Estimates from a network trained on simulations for materials that may not exist (not first-principles results):

a ZnAl2SiO6(10-1) slab (space group C2/c, No. 15) was studied in an ML model of the study of adsorption in HSE06 (starting from r2SCAN's structures), where its adsorption energy E_ads of OH calculated with the HSE06 hybrid functional equals 1.6 eV.
Within ML-r2SCAN, a ZnNi2S4(100) slab (space group Fd-3m, No. 227) is found to have a CO adsorption energy using the regularized-restored SCAN (r²SCAN) functional of -0.5 eV.
Within an ML model of the study of adsorption in HSE06 (starting from r2SCAN's structures), a TiV2Tc3(010) slab (space group Cmmm, No. 65) is found to have an adsorption energy E_ads of CO calculated with the HSE06 hybrid functional of -2.5 eV.
Within ML-RPBE, a Pt5InSb(211) slab (space group P4/mmm, No. 123) is found to have an adsorption energy of OH calculated with the RPBE functional of 0.4 eV.
Within ML-BEEF-vdW, on RPBE's structures, a Ti2Ga(11-21) slab (space group P-62m, No. 189) is found to have an energy of adsorption E_ad of oxygen at the BEEF-vdW level of -3.4 eV.
Within ML-r2SCAN, the (001) surface of Li2BeGeS4 (space group P4/mmm) is found to have a r²SCAN adsorption energy of O of 1.6 eV.
a SmNbSi(100) slab (space group P4/nmm, No. 129) was studied in an ML model of the study of adsorption in HSE06 (starting from r2SCAN's structures), where its E_ads(O) from HSE06 equals -3.0 eV.
Within ML-r2SCAN, a NbSe(110) slab (space group Pmmn, No. 59) is found to have an OH adsorption energy using the regularized-restored SCAN (r²SCAN) functional of -1.0 eV.
a Na3FeSe3(11-1) slab (space group P2_1/c, No. 14) was studied in an ML model of the study of adsorption in HSE06+D4 (starting from r2SCAN's structures), where its HSE06-D4 E_ad of H equals 0.6 eV.
Within an ML model of the study of adsorption in HSE06+D4 (starting from r2SCAN's structures), a BaGaP2N5(101) slab (space group P2_12_12_1, No. 19) is found to have a HSE06-D4 E_ad of S of -1.0 eV.
a B2 HfRh(110) slab was studied in an ML model of the study of adsorption in HSE06+D4 (starting from r2SCAN's structures), where its CO adsorption energy (HSE06+D4) equals -2.1 eV.
a TiV4P12Ir3O48(10-14) slab (space group R-3, No. 148) was studied in ML-RPBE, where its RPBE ΔE_ads(*O) equals 1.9 eV.
a Zn2Fe3In6VO18(11-21) slab (space group P-62m, No. 189) was studied in an ML model of the study of adsorption in HSE06+D4 (starting from r2SCAN's structures), where its CO adsorption energy (HSE06+D4) equals -0.9 eV.
a Ba2Fe3(311) slab (space group Cmce, No. 64) was studied in ML-RPBE, where its RPBE ΔE_ads(*N) equals -1.1 eV.
Within ML-RPBE, a Rh6Pt2B8IBr2(001) slab (space group P-1, No. 2) is found to have a RPBE ΔE_ads(*H) of -0.1 eV.
The (110) surface of Hf3MoO9 (space group P-1) was studied in an ML model of the study of adsorption in HSE06 (starting from r2SCAN's structures), where its adsorption energy E_ads of OH calculated with the HSE06 hybrid functional equals 1.8 eV.
Within ML-RPBE, the (213) surface of TiAl2Ge (space group I-4m2) is found to have a RPBE ΔE_ads(*C) of 2.1 eV.
Within ML-r2SCAN, the (11-20) surface of Y6FeAl2 (space group P-62m) is found to have a r²SCAN adsorption energy of H of -1.2 eV.
Within ML-RPBE, a TaMn24Ge12(10-1) slab (space group C2/m, No. 12) is found to have a RPBE ΔE_ads(*C) of 1.4 eV.
a La9P5O5(001) slab (space group P4/n, No. 85) was studied in ML-BEEF-vdW, on RPBE's structures, where its energy of adsorption E_ad of chlorine at the BEEF-vdW level equals -2.6 eV.
Within an ML model of the study of adsorption in HSE06+D4 (starting from r2SCAN's structures), the (11-20) surface of CuAu2 (space group P-3m1) is found to have a HSE06-D4 E_ad of H of -0.1 eV.
a Pt2ZnBa(111) slab (space group P4/mmm, No. 123) was studied in ML-BEEF-vdW, on RPBE's structures, where its energy of adsorption E_ad of hydrogen at the BEEF-vdW level equals -0.4 eV.
a Cr2IrC(11-20) slab (space group R3m, No. 160) was studied in an ML model of the study of adsorption in HSE06 (starting from r2SCAN's structures), where its E_ads(H) from HSE06 equals -0.9 eV.
Within an ML model of the study of adsorption in HSE06 (starting from r2SCAN's structures), a NbGa2(100) slab (space group P4_2/mnm, No. 136) is found to have an E_ads(F) from HSE06 of -1.0 eV.
The (010) surface of AuAlTe2 (space group Pccm) was studied in ML-r2SCAN, where its r²SCAN adsorption energy of F equals 0.6 eV.
Within an ML model of the study of adsorption in HSE06+D4 (starting from r2SCAN's structures), a BaY2O4(010) slab (space group Pnma, No. 62) is found to have a HSE06-D4 E_ad of F of -0.4 eV.
The (170) surface of YRe2SiC (space group Cmcm) was studied in ML-r2SCAN, where its r²SCAN adsorption energy of H equals -1.0 eV.
Within ML-RPBE, a GeSe(100) slab (space group Pnma, No. 62) is found to have an adsorption energy of OH calculated with the RPBE functional of 1.0 eV.
The (310) surface of Sr3Sc4NiO12 (space group Cmcm) was studied in ML-RPBE, where its RPBE ΔE_ads(*O) equals 2.1 eV.
a NaNdTi2O6(210) slab (space group Pmc2_1, No. 26) was studied in ML-r2SCAN, where its NH3 adsorption energy using the regularized-restored SCAN (r²SCAN) functional equals -1.2 eV.
The (012) surface of La4NiAu (space group P21/m) was studied in ML-r2SCAN, where its CO adsorption energy using the regularized-restored SCAN (r²SCAN) functional equals -2.8 eV.
The (110) surface of Y3Sc2MnCoSb4 (space group C2/m) was studied in ML-r2SCAN, where its r²SCAN adsorption energy of F equals -2.8 eV.